Values estimated by a neural network for materials that may not exist.

With ML-r2SCAN with HSE06 band edges, we obtain for Si(110) contacted by YCu5 (remark: this method failed a lab check) a barrier height ΦBn of 0.41 eV.
Calculations on AlN(0001) contacted by YGa with ML-r2SCAN with HSE06 band edges (remark: this method failed a lab check) yield a barrier height ΦBn of 2.27 eV.
Calculations on CdZnTe2(001) contacted by TaNi2 with ML-r2SCAN with HSE06 band edges (remark: this method failed a lab check) yield a barrier height ΦBn of 0.88 eV.
Calculations on Ni2In3 on ZnO(0001) with ML-r2SCAN with HSE06 band edges (remark: this method failed a lab check) yield a barrier height ΦBn of -0.19 eV.
With ML-r2SCAN with HSE06 band edges, we obtain for diamond(110) contacted by MgEr (remark: this method failed a lab check; 4f levels left out) a barrier height ΦBn of 4.36 eV.
With ML-r2SCAN with HSE06 band edges, we obtain for InAs(110) contacted by CrB (remark: this method failed a lab check) a barrier height ΦBn of -0.61 eV.
With ML-r2SCAN with HSE06 band edges, we obtain for ScAu on 6H-SiC(0001) (remark: this method failed a lab check) a barrier height ΦBn of 1.23 eV.
Calculations on LaS on GaAs(001) with ML-r2SCAN with HSE06 band edges (remark: this method failed a lab check) yield a barrier height ΦBn of 0.73 eV.
Calculations on β-Ga2O3(100) contacted by ScSb with ML-r2SCAN with HSE06 band edges (remark: this method failed a lab check) yield a barrier height ΦBn of 0.13 eV.
With ML-r2SCAN with HSE06 band edges, we obtain for YH2 on c-BN(001) (remark: this method failed a lab check) a barrier height ΦBn of 2.95 eV.
With ML-r2SCAN with HSE06 band edges, we obtain for La3In on H-terminated diamond(001) (remark: this method failed a lab check) a barrier height ΦBn of 3.68 eV.
With ML-r2SCAN with HSE06 band edges, we obtain for Ge(111) contacted by ErPt2 (remark: this method failed a lab check; 4f levels left out) a barrier height ΦBn of 0.52 eV.